Properties predicted by machine learning for materials that may not exist.

With ML-HSE06+SOC, we obtain for In0.5Ga0.5As/In0.875Al0.125P on GaAs(001) (remark: this method failed a lab check) an electron barrier from the first layer into the second of 0.39 eV. Calculations on a-Si0.66Al0.34O1.29N0.36 with ML-r²SCAN with HSE06's shift (remark: a learned potential made the glass; this method failed a lab check) yield an estimated Tauc gap of 5.75 eV. With ML-DFT-r2SCAN, we obtain for a-SiO2–Ta2O5–TiO2 (69.6 mol% SiO2, 10.5 mol% Ta2O5, 19.9 mol% TiO2) (remark: a learned potential made the glass) an estimated gap with tail states of 3.60 eV. Calculations on the junction between β-(AlxGa1−x)2O3 (x = 0.375) and β-AlInxGa1−xO3 (x = 0.5) (substrate: β-Al0.25Ga1.75O3(001)) with an ML model of a dielectric-dependent hybrid+SOC (remark: this method failed a lab check) yield an electron barrier from the first layer into the second of -0.53 eV. With ML-r²SCAN+rVV10, we obtain for Cl3 Li1 Mg1 (R3c, rhombohedral) a formation energy of -2.15 eV per atom. Calculations on the junction between AgTaO3 and SrHfO3 (substrate: PbSnO3(001)) with an ML model of a dielectric-dependent hybrid+SOC (remark: this method failed a lab check) yield a hole barrier from the first layer into the second of 1.05 eV. Calculations on B7 Ga3 Mg6 Mn1 Pd15 (Pm, monoclinic) with ML-DFT-r2SCAN yield an estimated band gap of 0.00 eV. Calculations on the 4H-SiC–amorphous Zn0.6Al0.4O1.2 interface with ML-r²SCAN with hybrid band edges (remark: a learned potential made the glass; this method failed a lab check) yield an electron barrier of -0.80 eV. With ML-r²SCAN with hybrid band edges, we obtain for the SiGe–amorphous Sc0.7Ta0.3O1.8 interface (remark: a learned potential made the glass; this method failed a lab check) an electron barrier of 1.68 eV. Calculations on H1 O12 P2 Sm1 Ta2 (P-1, triclinic) with ML-DFT-r2SCAN yield a hole mass of 7.7 m_e. Calculations on the 1T-TaSe2/ML ZrSe2 junction with ML-r²SCAN+rVV10 yield a unrelaxed work of separation of 0.27 J/m². Calculations on Al3 Lu1 O6 (Pnma, orthorhombic) (300 K) with ML-DFT-r2SCAN yield an isotopically pure lattice thermal conductivity of 7.7 W/(m K).